Estimated by a model fitted to DFT

With estimated r²SCAN+rVV10, we obtain for orthorhombic Ag₂SeO₄(001) with an orthorhombic InGaN₂(100) [wurtzite (11-20)] overlayer a work of separation of 1.1 J/m^2.
Calculations on CoAl(110) on RhSi(001) (FeSi structure) with estimated r²SCAN+rVV10 (remark: this method has passed no lab check, and failed one on pairs that react) yield a work of separation of 3.5 J/m^2.